formula, space group, case, theory, remark, result
hexagonal La2PdAs2, P63/mmc, (0001) surface, ML-r2SCAN+rVV10, -, surface energy 1.4 J/m2
trigonal Sr3Al2O6, P31c, "neutral Va_O, oxygen-rich environment", ML-r2SCAN, -, formation energy E_f 6.2 eV
monoclinic CaZn3O4, Cm, Hg_Ca, ML-HSE06, further charges may be stable, (−/0) acceptor level above the valence band 2.9 eV
trigonal La2LuSe3, P-3m1, (10-14) surface, ML-RPBE, -, H adsorption energy (RPBE) -0.1 eV
trigonal YTl5CrSb2Pd5, P-3, -, ML-HSE06, -, estimated band gap 0.0 eV
tetragonal Cu2ZnGeS4(110)/monoclinic LuNbO4(22-1), -, -, ML-r2SCAN+rVV10 with HSE06 band edges, -, valence band offset of the film with respect to the substrate 2.7 eV
MnCoPt, P-1, -, ML-r2SCAN, -, ħω_p 3.4 eV
monoclinic CrVO4, C2/m, -, ML-HSE06, -, electronic dielectric constant 4.7
amorphous Ta oxynitride with 30% N, -, -, ML-HSE06, a learned potential made the glass, estimated band gap Eg including band-tail states 3.2 eV
monoclinic Y2Ag3BiO6, C2/m, -, ML-r2SCAN, -, mh* 1.5 m₀
amorphous Ge25.9Y9.6O61.3N3.2, -, -, ML-r2SCAN, a learned potential made the glass, energy of formation (E_form) -2.4 eV atom⁻¹
"hexagonal LiPd(10-11) on cubic Ge(100), fit 2", -, -, ML-r2SCAN+rVV10 with HSE06 band edges, this method failed a lab check, Schottky barrier height for electrons 0.6 eV